Learned estimates of DFT results for known or invented materials:

Crystal; Symmetry; Method; Distance to the next valence band [eV]
triclinic C10H30N4NiO6; No. 2; ML-r2SCAN+rVV10; 0.489
NaZnVO4; I-4; ML-r2SCAN; 0.021
monoclinic RaAgAuGeS4; No. 4; ML-r2SCAN; 1.037
triclinic C5H4SiI; No. 1; ML-r2SCAN+rVV10; 0.297